Estimated by a model fitted to DFT

* 4H-SiC (space group P63mc), Sc on Si's site next to interstitial H: ML-predicted HSE06 hybrid DFT (remark: shallow levels aren't counted) (2−/0) charge transition level above the VBM 2.62 eV